Estimates, from a fitted model

Among its properties, Sr8Sn3Ge has an ML-estimated thermal conductivity of 2.84 W/(m K).
Among its properties, Fe12As7Ce2 has an ML-estimated thermal conductivity of 2.54 W/(m K).
Among its properties, SrBi2O4 has an ML-estimated thermal conductivity of 1.61 W/(m K).
Among its properties, Mg2Ge0.1Si0.9 has an ML-estimated thermal conductivity of 5.0 W/(m K).